Machine-learning estimates, not calculations

4H-SiC (P63mc), Ga on Si's site next to interstitial Mn | ML-HSE | complex binding energy (positive means attraction) for Fermi energy at the valence band edge 1.49 eV
monoclinic HfO2, O–Se defect pair (O_i–Se_O) | ML-estimated HSE | complex binding energy (positive means attraction) for (Se_O-O_i)^{2-} formed from Se_O^{0} + O_i^{2-} 0.53 eV
diamond cubic Si (Fd-3m), Na–N defect pair (Na_i–N_Si) | ML-estimated HSE | complex binding energy (positive means attraction) for neutral pair from neutral constituents 1.38 eV